Calculated results with some random noise added

Task: estimate the approximate HSE06 result for a single C atom replacing Ge and C substituting for Ge on neighbouring sites in diamond-cubic Ge in Fd-3m.
Answer: binding energy associated with C_Ge(0) + C_Ge(0) + 2 e⁻ → C_Ge–C_Ge(-2) -0.76 eV

Task: estimate the approximate HSE06 result for Be occupying one Ga site and Fe at a site normally held by Ga on neighbouring sites in wurtzite GaN.
Answer: binding energy at E_F = the conduction band's bottom -0.18 eV

Q: What does approximate HSE06 give for one Sc atom in place of a host Si atom next to a vacancy on the Si sublattice in 4H-SiC in P63mc (remark: Sc_Si–v_Si(-1) can rearrange into a lower defect; Sc_Si–v_Si can rearrange into a lower defect; v_Si can rearrange into a lower defect)?
A: The binding energy of the complex formed via Sc_Si(-1) + v_Si(0) → Sc_Si–v_Si(-1) is 0.27 eV.

Q: What does approximate HSE06 give for a nearest-neighbor pair of N on the O site and a C_Si substitution in alpha-quartz SiO2 in P3221 (remark: the host may rearrange around C_Si–N_O(+1))?
A: The binding energy of the +1 complex is 1.55 eV.

Q: What does approximate HSE06 give for W on Hf's site next to Y on Hf's site in monoclinic HfO2?
A: The binding energy (positive if they attract) (between neutral defects) is 3.73 eV.

Task: estimate the approximate HSE06 result for the H interstitial directly beside a vacancy on the Al sublattice in alpha-Al2O3 in R-3c (remark: v_Al can rearrange into a lower defect).
Answer: energy gain upon v_Al(-2) + H_i(+1) → v_Al–H_i(-1) 2.54 eV

Q: What does approximate HSE06 give for C on O's site next to a vacancy of O in monoclinic ZrO2 in P21/c?
A: The complex binding energy for total charge -1 is 0.66 eV.

Task: estimate the approximate HSE06 result for a hydrogen atom at an interstitial site beside silicon on the zinc site in wurtzite ZnO in P63mc.
Answer: binding energy with the Fermi level at the conduction band's bottom -0.98 eV

Q: What does approximate HSE06 give for Ta at a Hf site beside Mg on the Hf site in Hf0.5Zr0.5O2 in hafnia's polar orthorhombic form, with Hf and Zr in alternate (001) planes (remark: some electrons of Mg_Hf–Ta_Hf(-5) may be the host's own; Mg_Hf–Ta_Hf(-5) may not be converged; some electrons of Ta_Hf(-4) may be the host's own)?
A: The binding energy when E_F lies at the conduction band's bottom is -0.63 eV.

Q: What does approximate HSE06 give for a complex of a hydrogen atom at an interstitial site and a hydrogen interstitial in wurtzite AlN?
A: The energy gain upon H_i(+1) + H_i(+1) → H_i–H_i(+2) is -0.13 eV.

Task: estimate the approximate HSE06 result for one N atom in place of a host O atom and a single P atom replacing Si side by side in zircon, ZrSiO4 (remark: N_O–P_Si(+5) may not be converged; the host may rearrange around N_O–P_Si(+5); the host may rearrange around N_O(+4)).
Answer: association energy for N_O(+4) + P_Si(+1) → N_O–P_Si(+5) -1.81 eV

Q: What does approximate HSE06 give for a nearest-neighbor pair of C at an As site and Be substituting for Ga in zinc-blende GaAs?
A: The neutral-state association energy is -1.44 eV.

Task: estimate the approximate HSE06 result for F occupying one O site as a nearest neighbour of F on the O sublattice in orthorhombic Si2N2O.
Answer: binding energy of the pair in charge state -2 -0.52 eV

Task: estimate the approximate HSE06 result for Ca at a Ga site paired with a Cl atom occupying an O site in monoclinic Ga2O3.
Answer: charge-neutral pair binding energy 3.98 eV

Q: What does approximate HSE06 give for the nearest-neighbour pair of substitutional O on the S site and the W monovacancy in bulk 2H-WS2?
A: The binding energy (positive if they attract) (O_S(0) + v_W(0) → O_S–v_W(0)) is 0.64 eV.

Task: estimate the approximate HSE06 result for F at an interstitial site and Ga at a site normally held by Si side by side in zinc-blende SiGe in F-43m (an ordered alloy) (remark: Ga_Si–F_i can rearrange into a lower defect; F_i can rearrange into a lower defect).
Answer: energy lowering upon pairing, Ga_Si(-1) + F_i(-1) → Ga_Si–F_i(-2) -0.46 eV